Neither calculated nor measured, every value below is a machine-learned model's estimate of what the named method would find. Some random noise has been added.

For reference, the ML-predicted r2SCAN dopant segregation energy (positive if the dopant prefers the semiconductor interior to every interface site) for the Se_Ge substitutional defect at the interface that Ge(111) forms with Nb (remark: an idealized interface) is -2.8 eV.
For the segregation energy (minimum dopant energy over interface sites minus its energy within the semiconductor) for Pt3Si on Ge(111) with the As-on-Ge substitution at the interface (remark: an idealized interface), the ML-predicted r2SCAN value is about -0.60 eV.
Evaluating the segregation energy (final minus initial energy as the dopant leaves the semiconductor interior for the best interface site) for the Cr3Ge/Ge(111) interface with interstitial W (remark: an idealized interface) with ML-predicted r2SCAN gives about -3.35 eV.
The ML-predicted r2SCAN value of the dopant segregation energy (positive if the dopant prefers the semiconductor interior to every interface site) for S at an interstitial site placed at the LaGe (relaxed from COD 7222537)-on-Si(001) interface (remark: an idealized interface) is -3.66 eV.
The ML-predicted r2SCAN functional places the segregation energy (final minus initial energy as the dopant leaves the semiconductor interior for the best interface site) for one O atom in an interstitial position in the interfacial region of Nb3Ge (A15)/Si(111) (remark: an idealized interface) at -1.10 eV.
What does ML-predicted r2SCAN give for the interfacial segregation energy (energy at the preferred interface site, taking the semiconductor interior as zero) of substitutional Sn on the Ge site at the interface of Pd on Ge(001) (remark: an idealized interface)? about -0.6 eV.
With exchange and correlation described by ML-predicted r2SCAN, the dopant segregation energy (positive if the dopant prefers the semiconductor interior to every interface site) for the P_Si substitutional defect at the buried interface of IrO2-covered Si(110) (remark: an idealized interface) is -0.8 eV.
Q: What is the ML-predicted r2SCAN best-site segregation energy (interface minus semiconductor interior) for In at a site normally held by Si at the plane of contact between Ga (α-gallium) and Si(001) (remark: an idealized interface)? A: -1.2 eV.
The ML-predicted r2SCAN number for the interfacial segregation energy of Be occupying one Ge site at the interface of Ge(110) with an overlayer of GdSi (remark: an idealized interface) is -0.7 eV.
The ML-predicted r2SCAN prediction for the interfacial segregation energy of a single Pd interstitial at the junction of GdSi2 and Si(110) (remark: an idealized interface) is -2.5 eV.
Note on Se on the Si sublattice at the interface between Cr3Ge (A15) and SiGe(001) (remark: an idealized interface): segregation energy (dopant energy at the best interface site minus that inside the semiconductor) with ML-predicted r2SCAN is -2.2 eV.
The table lists the ML-predicted r2SCAN dopant segregation energy for an interstitial Mo atom at the Si(001) face beneath a layer of amorphous Mg0.8Al0.2O1.1 (remark: an idealized interface; a learned potential made the glass) as 0.0 eV.
We consider vanadium at an interstitial site sitting between the V3Ge film and the Si(110) surface (remark: an idealized interface), for which the ML-predicted r2SCAN segregation energy is -2.49 eV.
As for Sn on the Si sublattice at an interface site in the ReSi/Si(111) stack (remark: an idealized interface), the interface segregation energy (referenced to the dopant inside the semiconductor, negative if the best interface site attracts it) with ML-predicted r2SCAN comes out at about -0.4 eV.
Within ML-predicted r2SCAN, the segregation energy (dopant energy at the best interface site minus that inside the semiconductor) for Sb on the Si sublattice at the buried interface of NbH2 (relaxed from COD 9009022)-covered Si(110) (remark: an idealized interface) comes to -1.0 eV.
Next is Ti at an interstitial site where Sc2Pt (relaxed from COD 2106085) meets Si(110) (remark: an idealized interface), where ML-predicted r2SCAN puts the energy of segregation (dopant at the optimal interface site minus dopant in the semiconductor) at -1.10 eV.
